Predictions of a model fitted to DFT for real and hypothetical materials (not calculations)

ML-r²SCAN+U run on CrFeO7Y2 (space group Imma, no. 74), temp. 300 K finished: lattice thermal conductivity = 3.23 W/m-K
ML-r2SCAN run on Ba2NbAlF14 (space group F-43m), at 300 K finished: lattice thermal conductivity = 0.70 W/m-K